{"compound": "orthorhombic Ru3Sr2BaO9", "space_group": "Pca2_1, #29", "method": "ML-r²SCAN", "mean linear thermal expansion at 300 K [ppm/K]": 9}
{"compound": "crystalline Ir3Zn in contact with HfO2", "method": "ML-r²SCAN", "remark": "a learned potential made the glass; this method failed a lab check", "effective work function [eV]": 4.8}